Predictions of a model fitted to DFT for real and hypothetical materials:

ML-r²SCAN gives C₄H₈B₈N₂ (C2/c, #15) (temperature: 300) an isotopically pure average lattice thermal conductivity at 300 K (r2SCAN, BTE) of 3.4 W/m-K.

ML-r²SCAN predicts that the potassium neodymium zinc sulfide KNdZnS₃ (Cmcm, #63) has an isotopically pure average lattice thermal conductivity at 300 K (r2SCAN, BTE) of 1.35 W/m-K.

ML-r²SCAN gives BaRa₂TaNbO₈ (C2/c, #15) (300 K) a lattice thermal conductivity without isotope scattering of 1.19 W/m-K.

ML-r²SCAN predicts that KZr₂Bi₆TeNO₁₄ (P-1, #2) (300 K) has a lattice thermal conductivity without isotope scattering of 1.12 W/m-K.

ML-r²SCAN+rVV10 predicts that Te₂SeO₇ (Pmn2₁, #31) has an isotopically pure average lattice thermal conductivity at 300 K (r2SCAN, BTE) of 1.66 W/m-K.

ML-r²SCAN+U gives the calcium manganese fluoride CaMnF₄ (P2₁/c, #14) (300 K) a lattice thermal conductivity without isotope scattering of 2.92 W/m-K.

ML-r²SCAN gives PbSiGeO₅ (C2/m, #12) (temperature: 300) an isotopically pure average lattice thermal conductivity at 300 K (r2SCAN, BTE) of 2.66 W/m-K.

ML-r²SCAN+rVV10 gives the lutetium copper selenide LuCuSe₂ (Pnma, #62) (temperature: 300) an isotopically pure average lattice thermal conductivity at 300 K (r2SCAN, BTE) of 1.54 W/m-K.

ML-r²SCAN gives the calcium beryllium telluride Ca₄BeTe₅ (R3m, #160) an isotopically pure average lattice thermal conductivity at 300 K (r2SCAN, BTE) of 1.53 W/m-K.

ML-r²SCAN+U gives Nd₆In₇Co₇CO₂₈ (Pc, #7) (300 K) a lattice thermal conductivity without isotope scattering of 3.18 W/m-K.

ML-r²SCAN predicts that ScOS (P-1) (at 300 K) has a lattice thermal conductivity without isotope scattering of 6.3 W/m-K.

ML-r²SCAN+rVV10 gives the scandium silver tin sulfide Sc₃AgSnS₇ (P6₃, #173) an isotopically pure average lattice thermal conductivity at 300 K (r2SCAN, BTE) of 1.48 W/m-K.

ML-r²SCAN predicts that Sr2YReO6 (P-1) has an isotopically pure average lattice thermal conductivity at 300 K (r2SCAN, BTE) of 2.72 W/m-K.

ML-r²SCAN gives RbSr2AsI2 (P1) (at 300 K) a lattice thermal conductivity without isotope scattering of 0.61 W/m-K.

ML-r²SCAN gives Y₃AgSiS₇ (P-1, #2) (300 K) a lattice thermal conductivity without isotope scattering of 1.31 W/m-K.

ML-r²SCAN gives the strontium lanthanum hafnium oxide SrLa₂HfO₆ (R3, #146) (300 K) a lattice thermal conductivity without isotope scattering of 4.5 W/m-K.